Estimates for ideal, clean interfaces

Within surrogate r²SCAN+rVV10, Fm-3m NdSb(100) on P42/mnm MgF2(110) (remark: this method failed a lab check: work of separation) is found to have a work of separation of 0.49 J/m².

a tetragonal Pt$_{2}$Si(100)/tetragonal NbPd$_{3}$(001) stack was studied in surrogate r²SCAN+rVV10, where its work of separation equals 4 J/m².

Within surrogate r²SCAN+rVV10, a hexagonal SrAg$_{5}$(11$\bar{2}$1)/rhombohedral Al$_{2}$O$_{3}$(01$\bar{1}$2) stack (remark: this method failed a lab check: work of separation) is found to have a work of separation of 1.02 J/m².

a monoclinic Ni$_{3}$Sn$_{4}$(001)/face-centered cubic Pt(111) stack was studied in surrogate r²SCAN+rVV10, where its work of separation equals 3.37 J/m².

a zinc-blende BN(110)/monoclinic LaNbO$_{4}$(010) stack was studied in surrogate r²SCAN+rVV10, where its work of separation equals 1.58 J/m².

Pmmn Cu3Sn(100) on P3121 AlPO4(10-10) was studied in surrogate r²SCAN+rVV10 (remark: this method failed a lab check: work of separation), where its work of separation equals 0.52 J/m².

Within surrogate r²SCAN+rVV10, P4/mmm TiAlN2(001) [rock salt (100)] on P-43m Cu3NbSe4(100) (remark: this method failed a lab check: work of separation) is found to have a work of separation of 1.61 J/m².

a cubic CsBr(100)/cubic KCl(100) stack was studied in surrogate r²SCAN+rVV10, where its work of separation equals 0.15 J/m².

Within surrogate r²SCAN+rVV10, R-3m Sb(0001) on P-3m1 Co2AlSi2(01-11) is found to have a work of separation of 1.03 J/m².

an InSe(0001) [P$\bar{6}$m2]/t-HfO$_{2}$(101) stack was studied in surrogate r²SCAN+rVV10, where its work of separation equals 0.29 J/m².

Within surrogate r²SCAN+rVV10, P6/mmm YCu5(11-21) on Cmce P(010) (remark: this method failed a lab check: work of separation) is found to have a work of separation of 1.63 J/m².

Within surrogate r²SCAN+rVV10, a cubic TbHg(111)/cubic MgAu(111) stack is found to have a work of separation of 2.31 J/m².

a cubic Mo$_{3}$Ge(100)/orthorhombic Rb$_{2}$Se$_{3}$(010) stack was studied in surrogate r²SCAN+rVV10 (remark: this method failed a lab check: work of separation), where its work of separation equals 1.73 J/m².

a TaN(11$\bar{2}$0) [P$\bar{6}$2m]/cubic ScPt$_{3}$(100) stack was studied in surrogate r²SCAN+rVV10, where its work of separation equals 2.96 J/m².

a cubic TiRu(111)/fcc Cu(110) stack was studied in surrogate r²SCAN+rVV10, where its work of separation equals 3.92 J/m².

a L12 TmIn$_{3}$(110)/cubic C(100) stack was studied in surrogate r²SCAN+rVV10 (remark: this method failed a lab check: work of separation), where its work of separation equals 3.58 J/m².

a hexagonal TaSi$_{2}$(10$\bar{1}$0)/tetragonal ZnF$_{2}$(100) stack was studied in surrogate r²SCAN+rVV10 (remark: this method failed a lab check: work of separation), where its work of separation equals 1.73 J/m².

Within surrogate r²SCAN+rVV10, an orthorhombic Sr$_{2}$Si(010)/hexagonal SrAs(10$\bar{1}$0) stack is found to have a work of separation of 1.12 J/m².

a tetragonal Bi$_{2}$O$_{2}$Te(101)/triclinic Bi$_{4}$O$_{7}$(100) stack was studied in surrogate r²SCAN+rVV10, where its work of separation equals 0.98 J/m².

a cubic Ge(111)/monoclinic TiS$_{3}$(001) stack was studied in surrogate r²SCAN+rVV10, where its work of separation equals 0.72 J/m².

Within surrogate r²SCAN+rVV10, I4122 CdAs2(110) on P42/mnm MnF2(110) is found to have a work of separation of 0.5 J/m².

Within surrogate r²SCAN+rVV10, the LaOBr(001)–Au(111) interface (remark: this method failed a lab check: a work of adhesion's change between two substrates) is found to have a work of separation of 0.38 J/m².

a cubic Nb$_{3}$Ge(100)/cubic NiAl(110) stack was studied in surrogate r²SCAN+rVV10, where its work of separation equals 3.29 J/m².

Within surrogate r²SCAN+rVV10, Pm-3m Ti3AlN(110) on C2/m Ga2O3(100) (remark: this method failed a lab check: work of separation) is found to have a work of separation of 2.53 J/m².